# Predictions of a model fitted to DFT for possibly hypothetical materials (not first-principles results)

Formula & Symmetry & Functional & Δn at 589 nm \\
\hline
BaCd4O8 (barium cadmium oxide) & R-3m, rhombohedral & ML-r2SCAN+U shifted to the HSE06 gap & 0.33 \\